# A fitted model's guesses for possibly hypothetical materials (not simulated directly)

| Formula | Symmetry | Functional | Shear modulus G [GPa] |
|---|---|---|---|
| VTiMg₂N₄ | No. 166 | ML-r²SCAN | 169 |
| Ca₂Ag₈Te₅Br₃₀ | No. 2 | ML-r²SCAN | 5.0 |
| La₄Si₄O₁₃ | No. 7 | ML-r²SCAN | 48.1 |
| HfMnSe₃ | No. 11 | ML-r2SCAN+rVV10 | 28.5 |
| PbTeSe₃ | No. 62 | ML-r2SCAN+rVV10 | 13.1 |
| ordered Mg₀.₇₅Zn₀.₂₅ | No. 65 | ML-r²SCAN | 22.8 |
| Cr₅Ti₂P₄O₂₂ | No. 33 | ML-r2SCAN+U | 78 |
| Cd3TeSe2 | Cmc21 | ML-r2SCAN+rVV10 | 13.8 |
| monoclinic Al₂Nd₄O₉ | - | ML-r²SCAN | 61 |
| CaCo₃Si₄ | No. 6 | ML-r²SCAN | 85 |
| Sc₅La₃O₁₂ | No. 230 | ML-r²SCAN | 60 |
| ordered IrGa₀.₂Al₀.₈ | No. 123 | ML-r²SCAN | 120 |